Neither calculated nor measured, every value below is a machine-learned model's estimate of what the named method would find. Some random noise has been added.

For interstitial Co at the interface of SiGe(001) with an overlayer of Y3Si5 (remark: an idealized interface), estimated r2SCAN gives the best-site segregation energy as -1.2 eV.
Estimated r2SCAN predicts the best-site segregation energy for Cu at an interstitial site at the interface of Hf5Ga3 on Si(001) (remark: an idealized interface) to be about -1.7 eV.
For reference, the estimated r2SCAN bulk-to-interface transfer energy (dopant energy at the best interface site minus that in the semiconductor) for Bi on Ge(111) with As occupying one Ge site at the interface (remark: an idealized interface) is -1.0 eV.
[estimated r2SCAN] The segregation energy for interstitial B at the Ti5Ge3/SiGe(110) interface (remark: an idealized interface) is -3.1 eV.
Based on estimated r2SCAN, the bulk-to-interface transfer energy (dopant energy at the best interface site minus that in the semiconductor) for one O atom in an interstitial position where Yb3Si5 meets SiGe(001) (remark: an idealized interface) is estimated at -1.1 eV.
Our estimated r2SCAN estimate of the segregation energy (energy change on moving the dopant from inside the semiconductor to its most stable interface site) for Cl at an interstitial site placed at the Er3Si5 (AlB2 type with ordered vacancies)-on-Ge(110) interface (remark: an idealized interface) is -4.7 eV.
Using estimated r2SCAN, we find that the dopant segregation energy for Ga on the Si sublattice at the interface of Si(001) with an overlayer of Rh2Ge (remark: an idealized interface) is -0.89 eV.
For In substituting for Si at the interface of SiGe(001) with an overlayer of Os (remark: an idealized interface), the estimated r2SCAN bulk-to-interface segregation energy is -1.0 eV.
The estimated r2SCAN result for the segregation energy (negative when the best interface site is more stable than a site inside the semiconductor) of substitutional Bi at the interface between WNi4 (relaxed from COD 1523560) and Ge(111) (remark: an idealized interface) is about -1.22 eV.
Estimated r2SCAN segregation energy (minimum dopant energy over interface sites minus its energy within the semiconductor) for Sb occupying one Si site placed at the ZrW2-on-Si(111) interface (remark: an idealized interface): -0.4 eV.
We consider the Pt_i defect at the junction of Tl and Ge(001) (remark: an idealized interface), for which the estimated r2SCAN segregation energy (final minus initial energy as the dopant leaves the semiconductor interior for the best interface site) is -2.13 eV.
Result for a single Se atom replacing Si at the W/Si(001) interface (remark: an idealized interface), estimated r2SCAN level, segregation energy (best interface site versus semiconductor bulk, negative values favour pile-up): -2.2 eV.
When the Hf5Si3/Ge(111) heterointerface hosting Te on a host lattice site (remark: an idealized interface) is treated with estimated r2SCAN, the interface segregation energy (lowest-energy interface site minus semiconductor bulk site) is about -2.9 eV.
Result for S at an interstitial site at the interface between ScNiGa2 and Si(001) (remark: an idealized interface), estimated r2SCAN level, interface segregation energy (lowest-energy interface site minus semiconductor bulk site): -2.6 eV.
The estimated r2SCAN number for the interfacial segregation energy of Ti5Si3 on Ge(110) with a single N interstitial at the interface (remark: an idealized interface) is -3.1 eV.
